Estimates, from a fitted model

Columns: ML-estimated lattice constant a [Å]; ML-estimated thermal conductivity [W/m·K]; ML-estimated Hill shear modulus [GPa]
Li6PS5Br [F-43m, no. 216] = 9.5 1.53 16
CsCuF3 [I4/mcm, no. 140] = 6.8 1.30 17
MnFe2Sn0.92Sb0.08 [P6_3/mmc, no. 194] = 5.63 5.8 53
CPtGe [P-62c, no. 190] = 5.64 18.9 61
SrH3CeN3 [P6_3/m, no. 176] = 5.97 4.01 32
SrEuTiFeO6 [Pm-3m] = 4.28 3.43 90
HfNb6Ge5 [R-3m] = 6.6 11.7 90
LaO0.2F0.8BiSSe [P4/nmm, no. 129] = 4.07 1.02 30
CsGaPtF6 [P321, no. 150] = 8.1 1.44 17
Mg0.98Co0.02Sb0.77As0.18Bi0.05S [P2_13, no. 198] = 7.5 1.33 23
SrCo5S6O24 [P-3, no. 147] = 8.2 2.81 36
GdAl2.95Ge0.05 [P6_3/mmc, no. 194] = 6.4 18.4 50
Eu2ScCrO6 [R-3c, no. 167] = 6.6 4.36 80
Ni4Al17Pd [R3m, no. 160] = 7.8 31.6 58
Li2Gd2Sn3O10 [I4/mmm, no. 139] = 4.76 3.58 75
GePd3N [I4/mcm, no. 140] = 6.10 12.8 45